ML estimates for known or invented materials (not first-principles results):

With ML-DFT (r2SCAN), we obtain for the (111) surface of CeRb2Te3 (space group C2/m) (from the bulk band edges) an ionization energy of 4.4 eV.